All results below come from a machine-learned surrogate that estimates what the named method would give; none is a calculation or measurement. Some random noise has been added.

The entry for a single chromium interstitial at the boundary between Si(110) and a film of ScGa3 (relaxed from COD 1523115) (remark: an idealized interface) records the ML-r²SCAN segregation energy (negative when the best interface site is more stable than a site inside the semiconductor) as about -2.1 eV.
Estimated relaxed separation work (lower of the values for leaving the impurity on the film or on the substrate) for an overlayer of Ir(111) on Pd2Si(0001) with 8.3 carbon atoms per square nanometre at the buried interface (remark: this method has passed no lab check, and failed one on pairs that react) (ML-r2SCAN+rVV10): 2.4 J/m^2.
Next is interstitial nickel at the BaGe6/Si(110) interface (remark: an idealized interface), where ML-r²SCAN puts the segregation energy (final minus initial energy as the dopant leaves the semiconductor interior for the best interface site) at -0.74 eV.
The ML-r²SCAN interface segregation energy for the Ga_Si substitutional defect at an interface site in the Rh (fcc)/Si(111) stack (remark: an idealized interface) is about -0.81 eV.
For a sulfur substitutional next to a magnesium substitutional (S_Si–Mg_Si) in diamond cubic silicon, ML-HSE06 gives the complex binding energy (neutral defects, > 0 is attractive) as 2.82 eV.
In ML-HSE06, the binding energy Eb for neutral defects (positive means attraction) associated with the vacancy–scandium complex (V_Si–Sc_Si) in Si (silicon) is about 3.24 eV.
The ML-HSE06 data give the association energy (neutral pair from neutral constituents, isolated defects minus complex) for an interstitial H atom adjacent to a Fe dopant on a Si site in zincblende SiGe (an ordered alloy) as about 2.32 eV.
For the N_i defect placed at the HfGe-on-Si(110) interface (remark: an idealized interface), ML-r²SCAN gives the interfacial segregation energy as about -2.1 eV.
The association energy (energy released on pairing, with all species neutral) that ML-HSE06 assigns to tellurium on the Se sublattice paired with a single gold adatom at nearest-neighbour distance in WSe2 monolayer is 0.5 eV.
This section concerns AgMg(110) on W2B(101) with 6.6 atoms of nitrogen per square nanometre between them (remark: this method has passed no lab check, and failed one on pairs that react), whose relaxed work of adhesion in ML-r2SCAN+rVV10 is about 2.34 J/m^2.
The relaxed work of separation for an interface holding an amount of oxygen equivalent to 0.43 ML between NiAl(110) and rock salt-structured TaN(110) (remark: not checked against measurements), according to ML-r²SCAN, is about 0.4 J/m^2.
